Machine-learning estimates, not calculations

* bulk 2H-WSe2, nearest-neighbor pair of a vacancy on the W site and In at a W site: ML-HSE06 pair binding energy at total charge -1 0.97 eV
* monoclinic HfO2, P substituting for Hf immediately neighbouring interstitial Li: ML-predicted HSE06 fixed-charge binding energy for P_Hf(+1) + Li_i(+1) → P_Hf–Li_i(+2) 0.53 eV
* Al2O3, interstitial Te atom, q = +2, corundum: ML-estimated HSE06 energy barrier for diffusion (excluding formation) 2.48 eV
* wurtzite ZnO, complex of a Ca_Zn substitution and a F atom at an interstitial site: ML-estimated HSE06 Fermi-level-dependent binding energy at mid-gap 0.57 eV
* Si2N2O (Cmc21), V_Si defect paired with Be at a site normally held by Si at nearest-neighbour distance: ML-estimated HSE06 (remark: shallow levels aren't counted) ε(-4/-5) above the valence band maximum 4.51 eV
* zinc-blende GaSb, Na_Ga–V_Ga complex in the +1 charge state: surrogate r2SCAN activation energy for migration 1.67 eV
* 4H-SiC, Bi-on-C substitution with Cu at an interstitial site as its nearest neighbour: surrogate HSE06 binding energy at E_F = the valence band's top -0.37 eV
* monoclinic Ga2O3, nearest-neighbor pair of substitutional tellurium on the oxygen sublattice and a F_O substitution: ML-HSE06 defect-pair binding energy for F_O(+1) + Te_O(+2) → F_O–Te_O(+3) -0.34 eV
* HfZrO4 (Pc), nearest-neighbor pair of boron in place of one zirconium atom and an aluminum atom occupying a hafnium site, an ordered alloy: ML-HSE06 binding energy with the Fermi level at the host's own trapped hole's level 0.92 eV
* zinc-blende InP (F-43m), O substituting for P with Sb occupying one In site as its nearest neighbour: surrogate HSE06 (remark: shallow levels aren't counted) (+3/+1) level measured from the valence band maximum 0.11 eV
* rutile SnO2, one N atom in an interstitial position in the first coordination shell of the Sc-on-Sn substitution: ML-predicted HSE06 fixed-charge binding energy (q = 0) 1.11 eV
* diamond, 1NN complex of an extra Cu atom between lattice sites with substitutional Si on the C site: estimated HSE06 reaction energy gain for Si_C(0) + Cu_i(0) → Si_C–Cu_i(0) 0.18 eV
* TiC (Fm-3m), chromium migration by the vacancy mechanism, rock-salt, on Ti's site, paired with a vacancy of Ti: ML-r2SCAN migration barrier 5.17 eV
* monoclinic ZrO2, interstitial N atom carrying total charge -1: estimated r2SCAN migration barrier 2.01 eV
* cubic In2O3, S_O substitutional defect next to an interstitial Ni atom: surrogate HSE06 (remark: shallow levels aren't counted) transition level for +6/+4 relative to the VBM 0.27 eV
* MgO (Fm-3m), Zr on the Mg sublattice paired with the F_O substitutional defect at nearest-neighbour distance: ML-estimated HSE06 pair binding energy for a Fermi level at the valence band's top -1.12 eV